At the ML-HSE06 level, O vacancy in YIn3O6 [P21/m] (remark: further charges may be stable) shows a (0/+1) charge transition level above the VBM of 2.87 eV.

According to ML-HSE06, interstitial H (H_i) in C6H8Na2O11S2 [P-1] (remark: further charges may be stable) has a (0/+1) charge transition level above the VBM of 2.59 eV.

According to ML-r²SCAN with HSE06 band edges, La on the Hg site (La_Hg) in AgHg2InS4 [I-42m] (remark: further charges may be stable) has a (0/+1) charge transition level above the VBM of 0.88 eV.

At the ML-HSE06 level, antisite Te on the F sublattice (Te_F) in Ra2TeF2 [I4/mmm] (remark: further charges may be stable) shows a (0/+1) charge transition level above the VBM of 0.72 eV.